Estimates, from a fitted model

// S0.3Se0.7: ML-estimated forbidden gap is 2.1 electronvolts